Machine-learning estimates, not calculations

Ta(110) (Im-3m)/BaS(100) (Fm-3m) / ML-r2SCAN+rVV10 (remark: this method failed a lab check: work of separation) / interface separation energy 1.3 J/m²
Sr2Nb2O7(010) (Cmc21)/ZnF2(100) (P42/mnm) / ML-r2SCAN+rVV10 / interface separation energy 0.76 J/m²
Mg3NF3(100) (Pm-3m)/MgAl2O4(100) (Fd-3m) / ML-r2SCAN+rVV10 / interface separation energy 1.46 J/m²
Zr(0001) (P63/mmc)/Tb(0001) (P63/mmc) / ML-r2SCAN+rVV10 / interface separation energy 2.7 J/m²
I4/mmm Y2BiO2(101) on Fd-3m ScNi2(110) / ML-r2SCAN+rVV10 / interface separation energy 2.35 J/m²
In(101) (I4/mmm)/Sr2Ta2O7(010) (Cmcm) / ML-r2SCAN+rVV10 (remark: this method failed a lab check: work of separation) / interface separation energy 0.48 J/m²
ThN(100) (Fm-3m)/Ta5B6(010) (Cmmm) / ML-r2SCAN+rVV10 / interface separation energy 3.24 J/m²
FePt(101) (P4/mmm)/IrGe4(0001) (P3121) / ML-r2SCAN+rVV10 / interface separation energy 2.79 J/m²
ScAs(100) (Fm-3m)/BaMoO4(001) (I41/a) / ML-r2SCAN+rVV10 (remark: this method failed a lab check: work of separation) / interface separation energy 1.19 J/m²
Ge(100) (Fd-3m)/Pb2OClF(010) (Cmme) / ML-r2SCAN+rVV10 / interface separation energy 0.69 J/m²
C(100) (Fd-3m)/Ba2OTe(001) (P4/nmm) / ML-r2SCAN+rVV10 / interface separation energy 0.57 J/m²
BaPd(111) (Cmcm)/V(110) (Im-3m) / ML-r2SCAN+rVV10 / interface separation energy 2.4 J/m²
P63/mmc ZrNi3(10-10) on Fm-3m ThN(100) / ML-r2SCAN+rVV10 / interface separation energy 2.98 J/m²
Nb6C5(11-1) (C2/m)/Al(111) (Fm-3m) / ML-r2SCAN+rVV10 / interface separation energy 3.07 J/m²
ThGe(100) (Fm-3m)/Mo2C(101) (Pbcn) / ML-r2SCAN+rVV10 / interface separation energy 2.87 J/m²
Nb5Se4(100) (I4/m)/LaMg2(110) (Fd-3m) / ML-r2SCAN+rVV10 / interface separation energy 1.12 J/m²
P63/mmc TaS2(0001) on P-31c Ti6O(0001) / ML-r2SCAN+rVV10 / interface separation energy 3.36 J/m²
ZnF2(101) (P42/mnm)/MgF2(101) (P42/mnm) / ML-r2SCAN+rVV10 / interface separation energy 1.78 J/m²
RuAl(110) on KCl(001) (rock salt structure) / ML-r2SCAN+rVV10 (remark: this method failed a lab check: a work of adhesion's change between two substrates) / work of interfacial separation per unit area 0.43 J/m²
TaC(100) (Fm-3m)/Cu2HgSiTe4(001) (I-42m) / ML-r2SCAN+rVV10 (remark: this method failed a lab check: work of separation) / interface separation energy 1.11 J/m²
Sr(111)/LaAlO3(10−14) interface / ML-r2SCAN+rVV10 (remark: this method failed a lab check: a work of adhesion's change between two substrates) / work of interfacial separation per unit area 1 J/m²
BiO2(100) (C2/c)/AlN(11-20) (P63mc) / ML-r2SCAN+rVV10 / interface separation energy 1.57 J/m²
NbN(100) (Fm-3m)/RbDyS2(11-20) (R-3m) / ML-r2SCAN+rVV10 (remark: this method failed a lab check: work of separation) / interface separation energy 0.99 J/m²
P6222 NbGe2(10-11) on Fm-3m Cu(110) / ML-r2SCAN+rVV10 / interface separation energy 2.91 J/m²
Tc(10-11) (P63/mmc)/ScNi2(110) (Fd-3m) / ML-r2SCAN+rVV10 / interface separation energy 4.65 J/m²
TiAl(101) (P4/mmm)/SnF4(001) (I4/mmm) / ML-r2SCAN+rVV10 (remark: this method failed a lab check: work of separation) / interface separation energy 2.27 J/m²
Fd-3m Ag2MoO4(110) on Pnma ThSe2(100) / ML-r2SCAN+rVV10 / interface separation energy 1.55 J/m²
BeO(11-20) (P63mc)/HoNiSb(110) (F-43m) / ML-r2SCAN+rVV10 / interface separation energy 0.74 J/m²
TmIn3(111) (Pm-3m)/NbB2(10-11) (P6/mmm) / ML-r2SCAN+rVV10 / interface separation energy 2.11 J/m²
Sn(100) (I41/amd)/WTe2(001) (Pmn21) / ML-r2SCAN+rVV10 / interface separation energy 0.39 J/m²
AuSn4(110) (Ccce)/SrMg2Bi2(10-11) (P-3m1) / ML-r2SCAN+rVV10 (remark: this method failed a lab check: work of separation) / interface separation energy 0.6 J/m²
Pn-3m SiC2N4(110) on F-43m AlP(110) / ML-r2SCAN+rVV10 / interface separation energy 0.54 J/m²